Neural-network predictions (not first-principles results).

ordered YScMo₀.₅W₀.₅N₄(101) surface [P4/mmm] by ML-r2SCAN => work function Φ 4.10 eV
SrMg₂Ge₂(101) surface [I4/mmm] by ML-r2SCAN => work function Φ 2.43 eV
amorphous SiO₂–HfO₂ dielectric stack incorporating a layer of La–Ti–O with cation fractions of 75% La and 25% Ti by ML-r2SCAN (remark: a learned potential made the glass; this method failed a lab check; the HfO2 is largely crystalline) => shift in threshold voltage -0.496 V
Fr₂Rb₂Li₆Ca₃Ni₃S₁₁ [P-1], temperature: 300 by ML-r2SCAN => lattice contribution to the thermal conductivity at room temperature (directional average, single isotope per element, r2SCAN + BTE) 1.28 W/m·K
La₃Y₃Fe₁₄Ir₈ [C2/m] by ML-r2SCAN => intraband plasma frequency 2.19 eV
Cr₂Ta₄O₁₁ [C2/c] by ML-r2SCAN => ΔH_f -2.75 eV atom⁻¹
KPo₄Te₃ [Pm-3m] by ML-r²SCAN+rVV10 => intraband plasma frequency 7.99 eV
Na₂LaAcTe₄ [Pnma] by ML-r2SCAN => ΔH_f -1.64 eV atom⁻¹
Gd₂NiAs₂O₉(001) surface [Cc], from the bulk band edges by ML-HSE06 => E_vac − E_VBM 7.49 eV
Tl₂H₂S(112) surface [C2/m], from the bulk band edges by ML-HSE06 => E_vac − E_VBM 4.87 eV
Al₄ZnIn₂Ga₃ [C2/m] by ML-r2SCAN => incompressibility 62 GPa
BaCO₃(101) on a La₂Zr₂O₇(110) substrate by ML-r²SCAN+rVV10 with HSE06 band edges => valence-band offset (BaCO₃ minus La₂Zr₂O₇) -0.18 eV
K₀.₅Na₀.₅Ta₀.₅Nb₀.₅O₃/SrHf₀.₅Sn₀.₅O₃ heterojunction, pseudomorphic on KNbO₃(001) by an ML model of a dielectric-dependent hybrid + SOC (remark: this method failed a lab check) => conduction-band offset (SrHf₀.₅Sn₀.₅O₃ minus K₀.₅Na₀.₅Ta₀.₅Nb₀.₅O₃) 3.00 eV
HgZn₂O₃(010) surface [Fdd2] by ML-RPBE => RPBE-calculated hydrogen adsorption energy ΔE_H* -0.74 eV
amorphous Ge₀.₂₄Si₀.₀₃Te₀.₂₈S₀.₄₅ by ML-r²SCAN+rVV10 (remark: a learned potential made the glass) => E-modulus 16.9 GPa
Cu3ZnTe4 [P-43m] by ML-PBEsol => estimated band gap 0.00 eV